Output of a DFT surrogate for possibly hypothetical materials (not first-principles results):

Sr₃Hf₂ZrO₁₃ in I4₁cd
functional: ML-DFT-r2SCAN
hole mass: 2.68 m_e

Li3BTe3 in P21/c
functional: ML-DFT-r2SCAN
hole mass: 0.96 m_e

LiSeO₃ in Cm
functional: ML-DFT-r2SCAN
hole mass: 4.3 m_e

B4H4S4Al8 in P-1
functional: ML-r²SCAN+rVV10
hole mass: 1.20 m_e

In₃NpCl₇ in Cm
functional: ML-r²SCAN+rVV10
hole mass: 1.48 m_e

Mo₆Se₁₀I₂Br in P2₁
functional: ML-r²SCAN+rVV10
hole mass: 3.02 m_e

CH₃ZnO₃ in Pna2₁
functional: ML-r²SCAN+rVV10
hole mass: 6.8 m_e

Rb₆Al₆As₂P₄O₃ in Cm
functional: ML-DFT-r2SCAN
hole mass: 1.07 m_e

Al(NH3)2I3 in C2/m
functional: ML-r²SCAN+rVV10
hole mass: 1.31 m_e

(C6H10N2)Cl2 in P-1
functional: ML-r²SCAN+rVV10
hole mass: 4.9 m_e

Cs₃KNi₄H₁₂ in Pm-3m
functional: ML-DFT-r2SCAN
hole mass: 3.22 m_e

Fr₃La₂GdW₆O₂₄ in Pmn2₁
functional: ML-r²SCAN+U
hole mass: 7.2 m_e